Machine-learning estimates for real and hypothetical materials (not calculations):

tetragonal LuTeBr (P4/nmm)
functional: ML-r2SCAN meta-GGA
G-modulus: 13.2 GPa

monoclinic Al$_{2}$Si$_{2}$O$_{7}$ (C2/m), hydrogen interstitial (H$_{i}$)
functional: an ML model of the study of a defect (r2SCAN, against HSE06's band edges)
remark: further charges may be stable
defect formation enthalpy at mid-gap E$_{F}$ under the growth conditions most favourable to the defect: 1.38 eV

amorphous As27Si24Se49
functional: ML-r2SCAN+rVV10
remark: a learned potential made the glass
E: 16.0 GPa

interface of PbZr$_{0.25}$Sn$_{0.75}$O$_{3}$ with PbTiO$_{3}$, coherently strained to (001)-oriented Ba$_{0.5}$Pb$_{0.5}$TiO$_{3}$
functional: an ML model of a dielectric-dependent hybrid + SOC
remark: this method failed a lab check
E$_{c}$(PbTiO$_{3}$) - E$_{c}$(PbZr$_{0.25}$Sn$_{0.75}$O$_{3}$): -0.48 eV

amorphous 63WO$_{3}$·37SnO$_{2}$
functional: ML-r2SCAN+rVV10
remark: a learned potential made the glass
ΔE$_{f}$: -2.06 eV per atom

LiCu7Ga8O16 (C2/m), (010) surface
functional: ML-r2SCAN meta-GGA
surface energy: 1.08 J m-2

orthorhombic HfV$_{8}$Zn$_{4}$PbO$_{22}$(100) (Pmm2), from the bulk band edges
functional: ML-HSE06 hybrid DFT
valence band maximum below the vacuum level: 5.67 eV

BaCdO2 (P-4m2)
functional: ML-r2SCAN+U
electron effective mass: 0.31 m₀

cubic InP (110) on an orthorhombic W$_{2}$C (111) substrate
functional: ML-r2SCAN+rVV10
remark: this method failed a lab check
work of interfacial separation: 2.68 J m-2

amorphous Ga18Sb7Te42Se33
functional: ML-r2SCAN+D3
remark: a learned potential made the glass
predicted E$_{gap}$ (excl. tail states): 1.07 eV

a-SiO$_{2}$/a-HfO$_{2}$ (oxide layer: 75% Si + 25% Ta)
functional: ML-r2SCAN meta-GGA
remark: a learned potential made the glass; this method failed a lab check; the HfO2 is largely crystalline
change in threshold voltage: -0.172 V

film of Ru (0001) on TiO$_{2}$ (101) (anatase type)
functional: ML-r2SCAN+rVV10
remark: this method failed a lab check
work of separation (WoS): 1.32 J m-2

amorphous SiO2/HfO2 with an oxide layer of 75% Mo and 25% Y
functional: ML-r2SCAN meta-GGA
remark: a learned potential made the glass; this method failed a lab check; the HfO2 is largely crystalline
change in threshold voltage: -0.256 V

interface of In$_{0.5}$Ga$_{0.5}$As$_{0.75}$Sb$_{0.25}$ with In$_{0.6875}$Al$_{0.3125}$As$_{0.625}$P$_{0.375}$, coherently strained to (001)-oriented GaAs$_{0.5}$Sb$_{0.5}$
functional: ML-HSE06 + SOC
remark: this method failed a lab check
E$_{c}$(In$_{0.6875}$Al$_{0.3125}$As$_{0.625}$P$_{0.375}$) - E$_{c}$(In$_{0.5}$Ga$_{0.5}$As$_{0.75}$Sb$_{0.25}$): 0.33 eV

film of Pt (001) on ZrO2-terminated cubic perovskite-structured BaZrO$_{3}$ (001)
functional: ML-r2SCAN+rVV10
remark: this method failed a lab check
work of separation (WoS): 1.61 J m-2

tetragonal NaBa$_{4}$Pd$_{3}$ (P4mm)
functional: ML-r2SCAN meta-GGA
room-temperature resistivity: 35.3 μΩ-cm